Output of a DFT surrogate for known or invented materials (not first-principles results).

NaNiScF6 in P-31c by ML-r2SCAN+U -> modulus of rigidity (G) 25 GPa
KTl5Br6 in C2/m, vacant Br site by ML-DD-RSH-CAM (remark: further charges may be stable) -> ε(+1/0) − Ev 3.0 eV
Fe9O10 in P-1, (1-11) surface, from the bulk band edges by ML-r2SCAN+U -> ionization energy 4.4 eV
Sr2BeAs2 in P42/mcm by ML-HSE06 -> predicted band gap Eg 1.0 eV
Y2Ti6Ba7 in Cm by ML-r2SCAN -> modulus of rigidity (G) 9 GPa
ordered ThSe1.5S0.5(001) slab in P21/m by ML-RPBE -> adsorption energy of atomic carbon at the GGA-RPBE level 4.4 eV
MgBeSn2As4 in I-4, vanadium atom occupying a Sn lattice site by an ML model of the study of a defect (r2SCAN+rVV10, against HSE06's band edges) (remark: further charges may be stable) -> mid-gap defect formation energy in the most favourable chemical-potential limit 1.5 eV
CrB(021) deposited on Bi2O2S(110), fit 2 by ML-r2SCAN+rVV10 with HSE06 band edges (remark: this method failed a lab check) -> n-type Schottky barrier height -0.4 eV
Cs2KTlO3 in C2/m by ML-r2SCAN+rVV10 -> hole mass 7 m_e
a-Se49Sb17Si17S17 by an ML model of a learned potential -> mass density (ρ) 3.7 g cm⁻³
Ni2HfGa in Fm-3m by ML-r2SCAN -> orientation-averaged linear expansion coefficient α(300 K) 13 ppm/°C
Ba0.5Pb0.5Zr0.5Hf0.5O3–Ba0.5Pb0.5Hf0.25Sn0.75O3 heterointerface on SrHfO3(001) by an ML model of a dielectric-dependent hybrid + SOC (remark: this method failed a lab check) -> valence band offset ΔEv (positive if lower in the second layer) 0.5 eV
BaGdO3(11-20) slab in R-3c by an ML model of the study of adsorption in HSE06 (starting from r2SCAN+rVV10's structures) -> sulfur adsorption energy calculated with the HSE06 hybrid functional -0.5 eV
ordered ZnSb0.5As1.5(121) slab in Immm by ML-LDA -> surface energy 0.5 J m-2
RbH(110)/LaFeO3(110) heterostructure by ML-r2SCAN+rVV10 with HSE06 band edges -> valence band offset ΔEv (positive if lower in the substrate) 0.5 eV
Ti3Ir on ZnO(10-10) by ML-r2SCAN with HSE06 band edges (remark: this method failed a lab check) -> n-type Schottky barrier height -0.2 eV
Sr2GaNbO6 in Fm-3m by ML-r2SCAN -> εs 34
Cs6Li3Zn2Sn4 in P-4m2 by ML-rev-vdW-DF2 -> predicted band gap Eg 0.0 eV
Cr4Al11H15 in I4/m by ML-r2SCAN -> B0 82 GPa
ScInTe2 in P63/mmc by ML-r2SCAN -> r2SCAN-calculated ε_inf 13
NiSi2(110)–single-layer WSSe (Se side down) interface by ML-r2SCAN+rVV10 -> ideal work of separation (unrelaxed) 0.4 J m-2
Ta4Be2NiHO14(301) slab in P42/mnm, from the bulk band edges by ML-HSE06 -> ionization energy 8.2 eV
amorphous Ge16Ga21S63 by ML-r2SCAN+D3 (remark: a learned potential made the glass) -> form. energy -0.5 eV/atom
Cd2ZnO3 in Imm2, Li atom occupying a Cd lattice site by ML-r2SCAN with HSE06 band edges (remark: further charges may be stable) -> ε(0/-1) − Ev 0.2 eV